Rough figures, taken from calculations and perturbed at random.

If you need the pairing energy (positive means attraction) for Fermi level at the conduction band minimum for titanium-site aluminum next to strontium-site lanthanum (AlTi–LaSr) in antiferrodistortive SrTiO3 (remark: sensitive to the host's soft mode; the perfect host can distort, which the reference lacks), approximate hybrid DFT (HSE06) gives -0.37 eV.
If you need the migration barrier for 3D diffusion for N migration by the interstitial mechanism in TiO2 (I41/amd, anatase, charge +3), approximate DFT (r2SCAN) gives 1.45 eV.
The minimum segregation energy that approximate DFT (r2SCAN) assigns to hydrogen in gold at 500 K is -0.2 eV.
If you need the upper limit of the migration energy within the (2 0 -1) plane for Fe migration by the interstitial mechanism in Ga2O3 (C2/m, β-phase, charge +2, unpaired electrons: 4), approximate DFT (r2SCAN) gives about 1.3 eV.
With approximate DFT (r2SCAN), the ΔE_seg (InP bulk → interface) for interstitial Cu at the In0.5Ga0.5As/InP(001) interface (1.43 × 10¹⁴ atoms per square centimeter) is about -0.01 eV.
The predicted Em along [0 0 1] for migration of the Sc_Zr–v_Zr pair in monoclinic ZrO2 (-5 charge state) (remark: The guest and the vacancy have formal charges of one sign, so they may repel, and be kept together only by the definition), using approximate hybrid DFT (HSE06), is about 2.45 eV.
Based on approximate hybrid DFT (HSE06), the ε(−/2−) − Ev for sulfur-site carbon next to sulfur-site oxygen (CS–OS) in 2H-WS2 (remark: C_S–O_S(-1) has its parts in two layers) is estimated at 1.1 eV.
The predicted acceptor ionization energy (0/−) for gallium-site copper next to gallium on the arsenic site (CuGa–GaAs) in GaAs (remark: Cu_Ga–Ga_As can rearrange into a lower defect), using approximate DFT (r2SCAN), is about 0.37 eV.
The approximate DFT (r2SCAN) number for the solute segregation energy ΔE_seg referenced to a bulk-like site in Ge of a substitutional Pb impurity (Ge or Si site) at the Ge-on-Si(110) interface (0.8 × 10¹⁴ atoms per square centimeter) is 0.0 eV.
The pairing energy (positive means attraction) for (N_O–Si_Hf) (q = +4) formed from N_O (q = +4) + Si_Hf (q = 0) for oxygen-site nitrogen next to hafnium-site silicon (NO–SiHf) in baddeleyite-type HfO2 (remark: N_O–Si_Hf(+4) has rearranged away from the named sites), according to approximate DFT (r2SCAN), is 2.57 eV.
